Estimates, from a fitted model

# ML-estimated formation enthalpy [eV/atom]; ML-estimated mean atomic volume [Å^3]
S6O11 = -1.1 18.29
CdTe0.5Se0.5 = -0.60 30.5
Mn0.08Co0.92O = -1.3 9.73
EuHf2 = -0.07 27.9
Cs5F14Ga3 = -3.1 19.32
Ni0.6Co0.4As2.92 (#204) = -0.21 17.33
CeMg2 = -0.12 28.0
Cs3V2F13 = -2.9 18.56
Li6H6Te2Se3O19 = -1.4 11.05
Rh2TiP = -1.0 13.46
Mn2Si5 (P4/mbm) = -0.23 12.57
DySBr = -2.3 28.7
Ba5Zr2Pb3O15 = -2.7 15.13
Sm2S2O7 = -2.7 13.17
BaCrS4 = -1.2 24.9
Rh4S = -0.11 14.06